Note: every value here is a machine-learned estimate of the named method's result; none was calculated or measured. Some random noise has been added.

For La(111) bonded to Hf-terminated SrHfO3(010) with 10.5 atoms of H per square nanometre in between (remark: this method failed a lab check: a work of adhesion's change between two substrates), the relaxed separation work (lower of the values for leaving the impurity on the film or on the substrate) at the ML-predicted r2SCAN+rVV10 level of theory is 1.46 J m⁻².
For the B_i defect located at the Si(001)/Ti2Ga3 (relaxed from COD 1522704) boundary (remark: an idealized interface), the segregation energy (negative when the best interface site is more stable than a site inside the semiconductor) at the ML-predicted r2SCAN level of theory is -3.98 eV.
The value we adopt for the ML-predicted r2SCAN relaxed work of adhesion of Sb(0001) bonded to LaPO4(010) with 1.50 ML of Cl in between (remark: not checked against measurements) is about 0.07 J m⁻².
With ML-predicted r2SCAN+rVV10, the relaxed work of adhesion for the Ni(001)-on-SrO-terminated SrTiO3(001) interface carrying F impurities at 4.0e14 cm⁻² (remark: this method failed a lab check: a work of adhesion's change between two substrates) is 0.94 J m⁻².
Evaluating the relaxed separation work (lower of the values for leaving the impurity on the film or on the substrate) for the Rh(111)/rutile-type TiO2(110) boundary decorated with S at 1/4 monolayer coverage (remark: not checked against measurements) with ML-predicted r2SCAN gives 0.0 J m⁻².
If ML-predicted HSE06 is used for Ti at a site normally held by Te paired with the F-on-Mo substitution at nearest-neighbour distance in single-layer MoTe2, the resulting neutral complex binding energy is about 4.3 eV.
Modelling a nickel interstitial complexed with cobalt at the silicon position in zinc blende GeSi (F-43m, chemically ordered alloy) with ML-predicted HSE06, one finds that the pairing energy (neutral defects, energy released on pairing) is 1.7 eV.
For the Na(110)-on-SnO(001) interface carrying an amount of Si equivalent to 1 ML (remark: this method failed a lab check: a work of adhesion's change between two substrates), the relaxed interfacial work of separation at the ML-predicted r2SCAN+rVV10 level of theory is about 0.2 J m⁻².
Estimated work of separation (relaxed separated slabs minus the joined interface, per unit area, with the impurity on its preferred side) for a layer of Al(111) on a substrate of TiSi-terminated Ti5Si3(0001) with Si at a dose of 6.3e14 cm^-2 sandwiched between them (remark: this method has passed no lab check, and failed one on pairs that react) (ML-predicted r2SCAN+rVV10): 1.69 J m⁻².
